These calculated values have been blurred a little, so none is exact

4H-SiC, Be_Si-F_i complex by approximate HSE06 (remark: Be_Si–F_i can rearrange into a lower defect) -> neutral complex dissociation energy 4.44 eV
wurtzite ZnO, Si occupying one Zn site paired with the Cl_O substitutional defect at nearest-neighbour distance by approximate HSE06 -> binding energy (positive if they attract) (Fermi level at the conduction band's bottom) -1.56 eV
baddeleyite-type HfO2, Mg on Hf's site next to Ta on Hf's site by approximate HSE06 -> binding energy for E_F pinned at the conduction band's bottom -0.39 eV
zinc-blende GaAs (F-43m), S on As's site next to S on As's site by approximate HSE06 (remark: the host may rearrange around S_As–S_As(0)) -> binding energy (positive if they attract) (S_As(+1) + S_As(+1) + 2 e⁻ → S_As–S_As(0)) -0.1 eV